Every entry in this file is a machine-learned estimate of what the listed functional would return, not a calculated or measured result. Some random noise has been added.

Evaluating the pairwise binding energy for one Zn atom in place of a host Ge atom next to an extra Co atom between lattice sites in SiGe (F-43m) (remark: all defects neutral) with surrogate HSE06 gives about 1.6 eV.
The table lists the surrogate HSE06 complex binding energy (sum of the two neutral formation energies minus that of the neutral pair) for the C_i defect directly beside one Sn atom in place of a host Si atom in SiGe, ordered as zinc blende (the real alloy is random) as 0.5 eV.
Applied to substitutional Ca on the Ge site as a nearest neighbour of an extra N atom between lattice sites in SiGe, ordered as zinc blende (the real alloy is random), surrogate HSE06 gives the defect-pair binding energy (all species neutral, positive for attraction) as about 2.6 eV.
The surrogate HSE06 value of the association energy (energy released on pairing, with all species neutral) for SiGe (F-43m) containing a single Nb atom replacing Ge and a single Mg atom replacing Si as nearest neighbours is about 1.8 eV.
Q: What is the surrogate HSE06 neutral-state binding energy for a complex of Ba on the Si sublattice and one Ru atom in place of a host Ge atom at nearest-neighbour separation in SiGe (F-43m)? A: 2.0 eV.
Here the binding energy for SiGe, ordered as zinc blende (the real alloy is random) containing O occupying one Si site and a single Si vacancy as nearest neighbours (remark: all defects neutral) is given by surrogate HSE06 as 1.97 eV.
Estimated stepwise interstitial binding energy for the defect in germanium made by adding an interstitial Li atom to a vacancy whose nearest neighbours include one S (remark: all defects neutral) (surrogate HSE06): about 2.3 eV.
For silicon containing an interstitial B atom and Nb substituting for Si as nearest neighbours, the pair binding energy (neutral charge states, negative if unbound) expected from surrogate HSE06 is about 2.13 eV.
Surrogate HSE06 | a pair of adjacent defects in Si comprising the B_Si substitutional defect and the Cl_Si substitutional defect | neutral-state binding energy | 1.48 eV
The entry for Ge (Fd-3m) containing one Ag atom in an interstitial position attached to the Sb4V cluster records the surrogate HSE06 neutral-interstitial binding energy as 2.0 eV.
The pair binding energy (neutral charge states, negative if unbound) that surrogate HSE06 assigns to the first-neighbour pair formed by a single Te atom replacing Si and La at a site normally held by Si in silicon is 2.80 eV.
Surrogate HSE06 | the Au_i defect paired with W substituting for Si at nearest-neighbour distance in SiGe, ordered as zinc blende (the real alloy is random) | binding energy (drop in energy from two distant neutral defects to one neutral pair) | 3.02 eV
Based on surrogate HSE06, the neutral-interstitial binding energy for a dopant-vacancy complex of composition In3V in Ge with an extra B atom between lattice sites attached is estimated at 3.36 eV.
Our surrogate HSE06 estimate of the binding energy (drop in energy from two distant neutral defects to one neutral pair) for Al on the Si sublattice and a single Ge vacancy in adjacent positions in the SiGe (F-43m) lattice is about 1.27 eV.
The surrogate HSE06 prediction for the pair binding energy of one Sn atom in place of a host Si atom next to Al substituting for Ge in SiGe, ordered as zinc blende (the real alloy is random) (remark: all defects neutral) is -0.28 eV.
